A fitted model's guesses for known or invented materials (not first-principles results):

ML-r²SCAN+rVV10 run on YPO4 (100) (zircon structure) covered by Hf (0001) (remark: this method failed a lab check) finished: work of separation W_sep = 1.30 J/m²
ML-r²SCAN+rVV10 run on IrO2 (110) (rutile structure) covered by Tl (0001) (remark: this method failed a lab check) finished: work of separation W_sep = 1.92 J/m²
ML-r²SCAN+rVV10 run on Pd(001) on TaN(10−10) (tungsten carbide structure) (remark: this method failed a lab check) finished: work of separation W_sep = 2.65 J/m²
ML-r²SCAN+rVV10 run on TiAl-terminated Ti3AlC (111) (antiperovskite structure) covered by In (101) (remark: this method failed a lab check) finished: work of separation W_sep = 2.60 J/m²